Estimates for ideal, clean interfaces

ML-predicted r2SCAN+rVV10 run on tetragonal MnPd (101) grown on cubic AgCl (100) (remark: this method failed a lab check: work of separation) finished: work of separation = 1.5 J/m²
ML-predicted r2SCAN+rVV10 run on trigonal BiPO4 (10-10) grown on scheelite ZrGeO4 (112) finished: work of separation = 1.4 J/m²
ML-predicted r2SCAN+rVV10 run on fcc Cu (100) grown on orthorhombic Ag3Sn (100) finished: work of separation = 2.5 J/m²
ML-predicted r2SCAN+rVV10 run on tetragonal FePt (101) grown on orthorhombic CaZrO3 (100) (remark: this method failed a lab check: work of separation) finished: work of separation = 1.3 J/m²
ML-predicted r2SCAN+rVV10 run on I-4 Zr3Te(101) on I41/amd NbBO4(100) (remark: this method failed a lab check: work of separation) finished: work of separation = 2 J/m²
ML-predicted r2SCAN+rVV10 run on hexagonal Be (10-10) grown on monoclinic Nb2O5 (100) (remark: this method failed a lab check: work of separation) finished: work of separation = 1.4 J/m²
ML-predicted r2SCAN+rVV10 run on P63/mmc AuSn(10-10) on P42/mmc PtS(101) (remark: this method failed a lab check: work of separation) finished: work of separation = 1.3 J/m²
ML-predicted r2SCAN+rVV10 run on MgCu2-type NdPt2 (110) grown on orthorhombic CaSnO3 (001) (remark: this method failed a lab check: work of separation) finished: work of separation = 2.4 J/m²
ML-predicted r2SCAN+rVV10 run on Tl(0001) on WSi2(101) (molybdenum disilicide structure) (remark: this method has passed no lab check, and failed one on pairs that react) finished: work of separation = 1.4 J/m²
ML-predicted r2SCAN+rVV10 run on orthorhombic WTe2 (001) grown on cubic InAs (110) (remark: this method failed a lab check: work of separation) finished: work of separation = 0.2 J/m²
ML-predicted r2SCAN+rVV10 run on cubic TaN (100) grown on monoclinic NbAs2 (001) finished: work of separation = 3 J/m²
ML-predicted r2SCAN+rVV10 run on M-GdNbO4 (010) grown on orthorhombic InSbS3 (001) finished: work of separation = 0.3 J/m²